Task: estimate the ML-HSE06 result for Sc2SnGe4Te2S16 in R-3.
Answer: predicted band gap 1.7 eV

Task: estimate the ML-r2SCAN result for the 6H-SiC(0001)–tantalum digermanide interface.
Answer: interface energy 2.3 J/m²